Estimates for ideal, clean interfaces

Within surrogate r2SCAN+rVV10, AlInP$_{2}$(001) [zincblende (100)] deposited on Sr$_{2}$TiO$_{4}$(001) is found to have an ideal work of separation of 1.13 J/m2.
BaAg$_{2}$(011) deposited on ZrN(100) was studied in surrogate r2SCAN+rVV10, where its ideal work of separation equals 1 J/m2.
Ti$_{8}$C$_{5}$(0001) deposited on Ta$_{2}$C(0001) was studied in surrogate r2SCAN+rVV10, where its ideal work of separation equals 6.23 J/m2.
In(101) on Mg-ended MgB2(0001) (aluminium diboride structure) was studied in surrogate r2SCAN+rVV10 (remark: this method has passed no lab check, and failed one on pairs that react), where its ideal work of separation equals 1.45 J/m2.
InBi(102) deposited on V(110) was studied in surrogate r2SCAN+rVV10, where its ideal work of separation equals 2.45 J/m2.
Within surrogate r2SCAN+rVV10, Fm-3m ScSe(100) on Pm-3m SrTiO3(110) (remark: this method failed a lab check: work of separation) is found to have an ideal work of separation of 1.32 J/m2.
Within surrogate r2SCAN+rVV10, Fm-3m Cs2PbCl6(110) on P-4m2 AlInAs2(112) [zincblende (110)] is found to have an ideal work of separation of 0.93 J/m2.
Im-3m Nb(100) on Pnma LaLuO3(001) was studied in surrogate r2SCAN+rVV10 (remark: this method failed a lab check: work of separation), where its ideal work of separation equals 2.29 J/m2.